Within ML-r2SCAN+rVV10 shifted to the HSE06 gap, Si₂₀H₁₁F₂NO₂ (space group R3) is found to have a birefringence (λ = 589 nm) of 0.167.
TlCuGeTe₄ (space group I-4) was studied in ML-r2SCAN+rVV10 shifted to the HSE06 gap, where its birefringence (λ = 589 nm) equals 0.36.
Within ML-r2SCAN shifted to the HSE06 gap, La₂WO₁₀Te₂ (space group C2/c) is found to have a birefringence (λ = 589 nm) of 0.092.
Within ML-r2SCAN+rVV10 shifted to the HSE06 gap, Si11H20Cl2MgO2 (space group Cc) is found to have a birefringence (λ = 589 nm) of 0.077.
AsPF₆ (space group P-3m1) was studied in ML-r2SCAN+rVV10 shifted to the HSE06 gap, where its birefringence (λ = 589 nm) equals 0.030.
Within ML-r2SCAN shifted to the HSE06 gap, RbZr2Sc4Te4N7 (space group P21) is found to have a birefringence (λ = 589 nm) of 0.63.
Within ML-r2SCAN shifted to the HSE06 gap, Pr2W3O12 (space group C2/c) is found to have a birefringence (λ = 589 nm) of 0.065.
Na3AlCr2O6 (space group C2/m) was studied in ML-r2SCAN+U shifted to the HSE06 gap, where its birefringence (λ = 589 nm) equals 0.124.
Within ML-r2SCAN shifted to the HSE06 gap, NpAg₃F₇ (space group Cm) is found to have a birefringence (λ = 589 nm) of 0.047.
C₆Ca₃S₃O₉ (space group P2₁) was studied in ML-r2SCAN+rVV10 shifted to the HSE06 gap, where its birefringence (λ = 589 nm) equals 0.28.
Within ML-r2SCAN+U shifted to the HSE06 gap, WFeMnO₆ (space group C2/c) is found to have a birefringence (λ = 589 nm) of 0.41.
C₂H₆AuO₂VS₂ (space group P-1) was studied in ML-r2SCAN+rVV10 shifted to the HSE06 gap, where its birefringence (λ = 589 nm) equals 0.40.
NpBiO₄ (space group P2/c) was studied in ML-r2SCAN shifted to the HSE06 gap, where its birefringence (λ = 589 nm) equals 0.181.
Co2V3O8 (space group C2/m) was studied in ML-r2SCAN+U shifted to the HSE06 gap, where its birefringence (λ = 589 nm) equals 0.44.
CdZnS₄C₄N₄ (space group I-4) was studied in ML-r2SCAN shifted to the HSE06 gap, where its birefringence (λ = 589 nm) equals 0.223.
C₆H₉O₉V₃ (space group P-1) was studied in ML-r2SCAN+rVV10 shifted to the HSE06 gap, where its birefringence (λ = 589 nm) equals 0.32.
CsSr2LiCo2F12 (space group Imm2) was studied in ML-r2SCAN+U shifted to the HSE06 gap, where its birefringence (λ = 589 nm) equals 0.030.
Within ML-r2SCAN+U shifted to the HSE06 gap, CrMnKF₆ (space group R-3) is found to have a birefringence (λ = 589 nm) of 0.0126.
Within ML-r2SCAN+rVV10 shifted to the HSE06 gap, C13Li14AgClN2O4S2 (space group P-1) is found to have a birefringence (λ = 589 nm) of 0.41.
Within ML-r2SCAN shifted to the HSE06 gap, Nb₈Ca₂₄O₄₃ (space group P1) is found to have a birefringence (λ = 589 nm) of 0.135.
Within ML-r2SCAN+rVV10 shifted to the HSE06 gap, BiPO₃ (space group R-3m) is found to have a birefringence (λ = 589 nm) of 0.128.
ULaO₂I₂ (space group P4mm) was studied in ML-r2SCAN+rVV10 shifted to the HSE06 gap, where its birefringence (λ = 589 nm) equals 0.177.
HfRb₄BrCl₂F₅ (space group P-3m1) was studied in ML-r2SCAN+rVV10 shifted to the HSE06 gap, where its birefringence (λ = 589 nm) equals 0.044.
Within ML-r2SCAN shifted to the HSE06 gap, Rb3Sc3Ta3TlS12 (space group P21/c) is found to have a birefringence (λ = 589 nm) of 0.51.
Within ML-r2SCAN shifted to the HSE06 gap, CuCe₃SiS₇ (space group P6₃) is found to have a birefringence (λ = 589 nm) of 0.046.
gamma-Sb₂O₃ was studied in ML-r2SCAN shifted to the HSE06 gap, where its birefringence (λ = 589 nm) equals 0.055.
Within ML-r2SCAN shifted to the HSE06 gap, GaTl₇Al₃Rb₃F₂₄ (space group P2₁) is found to have a birefringence (λ = 589 nm) of 0.0165.
Within ML-r2SCAN+U shifted to the HSE06 gap, V₃Mg₂O₈ (space group C2/m) is found to have a birefringence (λ = 589 nm) of 0.44.
Within ML-r2SCAN shifted to the HSE06 gap, CaScF6 (space group P1) is found to have a birefringence (λ = 589 nm) of 0.56.
Within ML-r2SCAN shifted to the HSE06 gap, GaCuSiTe₄ (space group I-4) is found to have a birefringence (λ = 589 nm) of 0.079.
Within ML-r2SCAN shifted to the HSE06 gap, Mo₂YRbO₈ (space group I-4m2) is found to have a birefringence (λ = 589 nm) of 0.110.
C₁₃H₁₄F₂N₂Zn (space group P2₁/m) was studied in ML-r2SCAN+rVV10 shifted to the HSE06 gap, where its birefringence (λ = 589 nm) equals 0.34.